Estimated by a model fitted to DFT

ML-predicted r2SCAN predicts that Fe migration by the interstitial mechanism in HfO2 [Pca21] (polar orthorhombic, charge +2) has a migration barrier of 2.68 eV.